Approximate values: calculated results with some random noise added.

Next is V$_{N}$-mediated S$_{N}$ diffusion in AlN (charge state +2) (remark: The guest and the vacancy have formal charges of one sign, so they may repel, and be kept together only by the definition), where approximate DFT (r2SCAN) puts the migration barrier (within the (0 0 1) plane) at about 4.66 eV.
For a system consisting of vanadium diffusing interstitially in α-quartz GeO$_{2}$ (#152, charge state +2, unpaired electrons: 3), the approximate DFT (r2SCAN) upper bound on the migration barrier (in all three dimensions) is 1.84 eV.
If approximate r2SCAN with HSE06 band edges is used for the Y$_{3}$Si$_{5}$/Ga$_{2}$AsP(001) interface (remark: this method failed a lab check: a barrier's change between two contacts on one III–V crystal; this method failed a lab check: a barrier's change between two nitrides or other such compounds on Si or Ge), the resulting hole barrier is about 1.5 eV.
Entry for substitutional Sc on the Zr site next to an O monovacancy (ScZr–VO) in monoclinic ZrO$_{2}$ (#14): approximate DFT (r2SCAN) lowest energy found relative to the nearest pair (charge +1, 4.91 Å apart) = 0.40 eV.
According to approximate r2SCAN (VASP, relaxed), the shift of the electron barrier for the Ga-doped a-Zr$_{0.50}$Si$_{0.50}$/Si contact (sample 1, dopant on Si site 1 in the film, coordination 2 Zr + 3 Si) equals 0.06 eV.
This section concerns substitutional Al on the Hf site next to substitutional Sc on the Hf site (AlHf–ScHf) in HfZrO$_{4}$ (#7, an ordered alloy) (remark: the host may rearrange around Al_Hf–Sc_Hf(0)), whose binding energy (positive if they attract) (between neutral defects) in approximate hybrid DFT (HSE06) is about 1.3 eV.
With the approximate DFT (r2SCAN) functional, the top of the highest hop in which the guest moves for V$_{Co}$-mediated W$_{Co}$ diffusion in hcp Co (#194) works out to about 0.66 eV.
For substitutional Cd on the Al or Ga site at the Al$_{0.5}$Ga$_{0.5}$As/GaAs(001) heterointerface (0.78×10¹⁴ per cm²), the segregation energy (from the interior of Al0.5Ga0.5As) expected from approximate DFT (r2SCAN) is about -0.04 eV.
